These calculated values have been blurred a little, so none is exact

According to approximate HSE06, C on O's site next to a vacancy of O in HfO2 in Pca21 has a trap level Et − Ev (0/2−) of 4.76 eV.
At the approximate HSE06 level, F on O's site next to interstitial H in alpha-Al2O3 in R-3c shows a trap level Et − Ev (0/2−) of 7.92 eV.
According to approximate HSE06, an oxygen–silicon defect pair (O_i–Si_C) in 4H-SiC has a pair binding energy (energy cost of separating the pair) for Si_C^× + O_i^× → (Si_C–O_i)^× of 0.9 eV.
At the approximate HSE06 level, N on As's site next to O on As's site in zinc-blende GaAs in F-43m (remark: the host may rearrange around N_As–O_As(-1)) shows a trap level Et − Ev (+/−) of 0.51 eV.